These calculated values have been blurred a little, so none is exact.

The approximate HSE06 number for the (0/1-) defect level below the bottom of the conduction band of Ge on Si's site next to In on Si's site in diamond cubic Si (Fd-3m) (remark: Ge_Si–In_Si(0) may not be converged) is 1.1 eV.
Approximate PBE0 predicts the (4+/2+) defect level below the bottom of the conduction band for a N-site vacancy neighboring an O-on-N antisite defect in sinoite (Si2N2O) (remark: O_N–v_N(+4) can rearrange into a lower defect; O_N–v_N(+4) may not be converged; at or just beyond a band edge in HSE06) to be about 7.12 eV.
Estimated (0/2-) defect level below the bottom of the conduction band for S incorporated on the O sublattice neighboring Hf incorporated on the Si sublattice in α-quartz SiO2 (P3221) (remark: some electrons of Hf_Si–S_O(-2) may be the host's own; the host may rearrange around Hf_Si–S_O(-2)) (approximate HSE06): about 0.63 eV.
Note on Hf incorporated on the Ga sublattice neighboring C incorporated on the O sublattice in beta-Ga2O3: (1+/1-) defect level below the bottom of the conduction band with approximate HSE06 is 0.8 eV.
The (1+/1-) defect level below the bottom of the conduction band that approximate HSE06 assigns to P on C's site next to interstitial C in C (Fd-3m) (remark: P_C–C_i(+1) is lower with its parts further apart; the host may rearrange around P_C–C_i(-1)) is 3.0 eV.
Note that the approximate HSE06 (2-/3-) defect level below the bottom of the conduction band for Ba on Hf's site next to Ta on Hf's site in monoclinic HfO2 (P21/c) is 0.20 eV.
For an interstitial H atom neighboring a Ga-site vacancy in GaSb, the (1-/2-) defect level below the bottom of the conduction band expected from approximate HSE06 is 0.4 eV.
In the approximate HSE06 description of a Si-site vacancy neighboring B incorporated on the C sublattice in 3C-SiC (remark: B_C–v_Si(+1) can rearrange into a lower defect; B_C–v_Si(0) can rearrange into a lower defect), the (1+/0) defect level below the bottom of the conduction band is about 2.61 eV.
Based on approximate HSE06, the (1-/2-) defect level below the bottom of the conduction band for a Ca-site vacancy neighboring La incorporated on the Ca sublattice in cubic CaF2 (remark: at or just beyond a band edge in HSE06) is estimated at about -0.1 eV.
Approximate HSE06 | an interstitial H atom neighboring a Hf-site vacancy in hafnon (HfSiO4) | (1-/3-) defect level below the bottom of the conduction band | 4.54 eV
When an interstitial O atom neighboring a Ge-site vacancy in zincblende Si0.5Ge0.5 (F-43m, alloy with ordered site occupancy) (remark: the host may rearrange around v_Ge–O_i(-1); v_Ge–O_i(-2) can rearrange into a lower defect; the host may rearrange around v_Ge–O_i(-2); v_Ge–O_i can rearrange into a lower defect) is treated with approximate HSE06, the (1-/2-) defect level below the bottom of the conduction band is about -0.02 eV.
This section concerns an O-site vacancy neighboring C incorporated on the O sublattice in cubic In2O3 (remark: the host may rearrange around C_O–v_O(+4)), whose (4+/0) defect level below the bottom of the conduction band in approximate HSE06 is 0.39 eV.
This section concerns Ga on Zr's site next to Si on Zr's site in monoclinic ZrO2 (P21/c) (remark: some electrons of Ga_Zr–Si_Zr(-3) may be the host's own; the host may rearrange around Ga_Zr–Si_Zr(-3)), whose (1-/3-) defect level below the bottom of the conduction band in approximate HSE06 is -0.4 eV.
